{"compound": "rhombohedral NiS (02-21) on top of orthorhombic KO (010)", "method": "ML-r2SCAN+rVV10 with HSE06 band edges", "remark": "this method failed a lab check", "n-type SBH [eV]": 3.40}
{"compound": "Sc₂FeCrO₆", "space_group": "R3m, no. 160", "method": "ML-r2SCAN+U", "formation energy from the elements [eV atom⁻¹]": -2.97}